Rough figures, taken from calculations and perturbed at random

Calculations on the W_In-V_In complex in InGaZnO4 (P2/m) (an ordered alloy) with approximate HSE06 (remark: the host may rearrange around v_In(0)) yield a neutral-state association energy of 7.17 eV.
With approximate HSE06, we obtain for interstitial H in the first coordination shell of one Cl atom in place of a host O atom in monoclinic ZrO2 an association energy for Cl_O(+1) + H_i(+1) → Cl_O–H_i(+2) of -0.1 eV.
Calculations on a nearest-neighbor pair of a H interstitial and In in place of one Ga atom in zinc-blende GaAs (F-43m) with approximate HSE06 yield a reaction energy gain for In_Ga(0) + H_i(-1) → In_Ga–H_i(-1) of 0.15 eV.
With approximate HSE06, we obtain for Zn on Si's site next to a vacancy of Si in diamond cubic Si (Fd-3m) a binding energy with pair and constituents neutral of 2.13 eV.
With approximate HSE06, we obtain for P in place of one Si atom next to an extra, interstitial H atom in HfSiO4 (I41/amd) a neutral binding energy of 3.87 eV.
Calculations on the Sn-on-Hf substitution in the first coordination shell of a single F interstitial in monoclinic HfO2 with approximate HSE06 (remark: Sn_Hf–F_i can rearrange into a lower defect; F_i can rearrange into a lower defect) yield a binding energy (positive if they attract) (Fermi level at the conduction band's bottom) of -0.1 eV.
With approximate HSE06, we obtain for substitutional Mg on the Al sublattice beside C substituting for Al in α-Al2O3 an association energy for C_Al(0) + Mg_Al(-1) → C_Al–Mg_Al(-1) of 0.91 eV.
With approximate HSE06, we obtain for a vacancy on the silicon site next to an oxygen interstitial in 4H-SiC (remark: v_Si–O_i(0) can rearrange into a lower defect; v_Si–O_i can rearrange into a lower defect; v_Si can rearrange into a lower defect) an equilibrium binding energy at mid-gap of 2.81 eV.